Neural-network predictions for possibly hypothetical materials (not first-principles results).

tetragonal CdZnSe2 (I-42d) by ML-r2SCAN+rVV10 and r2SCAN => total infrared intensity 671 km/mol
hexagonal Ra2Mg2Sb2O (P63/mmc) by ML-r2SCAN + spin-orbit coupling => SOC-induced valence-band spin splitting 0.00 meV